{"formula": "Ti2NiAl", "sg": "I4/mmm", "xc": "ML-DFT (PBEsol)", "K_0 [GPa]": 144}
{"formula": "SrAl2Te4", "sg": "I422", "xc": "ML-r2SCAN+rVV10", "K_0 [GPa]": 28.5}
{"formula": "La6YGe10Pd", "sg": "Ama2", "xc": "ML-r2SCAN meta-GGA", "K_0 [GPa]": 71}
{"formula": "Sc4BiAs5", "sg": "Imm2", "xc": "ML-r2SCAN+rVV10", "K_0 [GPa]": 83}
{"formula": "Sc2Pd2Ga", "sg": "Immm", "xc": "ML-r2SCAN meta-GGA", "K_0 [GPa]": 116}
{"formula": "Ti6OBr2", "sg": "P-31m", "xc": "ML-r2SCAN meta-GGA", "K_0 [GPa]": 74}
{"formula": "FeCu2Ge3O9·H2O", "sg": "Cmcm", "xc": "ML-r2SCAN meta-GGA", "K_0 [GPa]": 139}
{"formula": "AgHgGaTe3", "sg": "Pnma", "xc": "ML-r2SCAN meta-GGA", "K_0 [GPa]": 33.9}
{"formula": "Y4HfNi5", "sg": "P4/mmm", "xc": "ML-r2SCAN meta-GGA", "K_0 [GPa]": 99}
{"formula": "Ni3Bi2Al2", "sg": "I4/mmm", "xc": "ML-r2SCAN meta-GGA", "K_0 [GPa]": 51.2}
{"formula": "Zr5N2", "sg": "C2/c", "xc": "ML-r2SCAN+rVV10", "K_0 [GPa]": 159}
{"formula": "Ti16Si3Ge3N8", "sg": "P-6m2", "xc": "ML-r2SCAN meta-GGA", "K_0 [GPa]": 191}